Surrogate-model predictions

crystal & method & work of separation [J/m²] \\
\hline
ZrW$_2$(111)/TiIr$_3$(110) stack & ML-estimated r2SCAN+rVV10 & 5.96 \\